Within ML-PBE0, C on Ga's site in La2Y2Ga4O13 (space group C2/m) (remark: further charges may be stable) is found to have a (0/-1) level relative to the valence band maximum of 4.67 eV. A Cs vacancy in CsHoBeTe3 (space group Cmcm, #63) was studied in ML-DD-RSH-CAM (remark: further charges may be stable; 4f levels left out), where its (0/-1) level relative to the valence band maximum equals 0.05 eV. A vanadium vacancy in AlVO4 (space group P-1, #2) was studied in ML-r²SCAN with HSE06 band edges (remark: further charges may be stable), where its (0/-1) level relative to the valence band maximum equals 2.90 eV. N replacing Se in AgMg2InSe4 (space group I-42m, #121) was studied in ML-HSE (remark: further charges may be stable), where its (0/-1) level relative to the valence band maximum equals 0.48 eV.